# ML estimates for materials that may not exist (not first-principles results)

orthorhombic MnCoRb2S4 (Fddd) was studied in ML-r2SCAN+rVV10, where its bulk modulus equals 24.5 GPa.
cubic ThRb2Sb2O8 (P-43m) was studied in ML-r²SCAN, where its bulk modulus equals 112 GPa.
hexagonal Ni12Hf2As7 (P-6) was studied in ML-r²SCAN, where its bulk modulus equals 177 GPa.
Within ML-r²SCAN, monoclinic Zn2AgY2 (C2/m) is found to have a bulk modulus of 69 GPa.